Task: estimate the ML-HSE06 + SOC result for a SiGe (Ge fraction 0.59375)/Si0.25Ge0.65625Sn0.09375 heterostructure, coherently strained to (001)-oriented Si0.375Ge0.625 (remark: this method failed a lab check).
Answer: hole barrier from the first layer into the second -0.38 eV

Task: estimate the ML-HSE06 + SOC result for a CdZnO (Cd fraction 0.25)/AlGaN (Al fraction 0.9375) heterostructure, coherently strained to (0001)-oriented GaN (remark: this method failed a lab check).
Answer: hole barrier from the first layer into the second 0.73 eV